# Neural-network predictions (not simulated directly)

We ran ML-DFT-r2SCAN on TmGaTeO6 (P-31c) (at 300 K) and found that its isotopically pure lattice thermal conductivity is 10.7 W/(m K).
When CuGa$_2$ on a GaP(001) substrate is calculated with ML-DFT-r2SCAN, the interface energy is 0.80 J/m².
When monoclinic SrCo(SeO$_4$)$_2$ (C2/m) is calculated with ML-r²SCAN+U, the bulk modulus is 54 GPa.
We ran ML-HSE06 with spin–orbit coupling on In0.5625Al0.4375As/Hg0.3125Zn0.6875Se on In0.375Al0.625As(001) (remark: this method failed a lab check) and found that its electron barrier from the first layer into the second is -0.49 eV.
We ran ML-DFT-r2SCAN on Ti5Fe2C5Sb (P4/mmm) and found that its bulk modulus is 184 GPa.
When monoclinic NaGeTeO$_6$ (C2/c) is calculated with ML-DFT-r2SCAN, the hole mass is 8.4 m_e.
We ran ML-r²SCAN+rVV10 on the (010) surface of Sr4Y9Si16Pd3 (Cmmm) and found that its surface energy is 0.87 J/m².
We ran ML-r²SCAN+rVV10 on Al$_{26.2}$Si$_{9.9}$La$_{1.9}$O$_{62}$ glass (remark: a learned potential made the glass) and found that its Young's modulus is 118 GPa.
We ran ML-DFT-HSE06 on arsenic-selenium glass (15 at.% As and 85 at.% Se) (remark: a learned potential made the glass) and found that its predicted gap without tail states is 2.16 eV.
When Sm on a ZnTe(001) substrate is calculated with ML-DFT-r2SCAN, the interface energy is -2.34 J/m².
We ran ML-DFT-r2SCAN on ZrOs on a c-BN(001) substrate and found that its interface energy is 3.26 J/m².
We ran ML-r²SCAN+rVV10 on tetragonal Bi$_2$O$_2$Te(103) on a cubic C(100) substrate (remark: this method failed a lab check) and found that its work of separation is 2.18 J/m².